Recall: the ML-estimated elastic constant C44 of Li5MnIn3Ge4 is 60 GPa.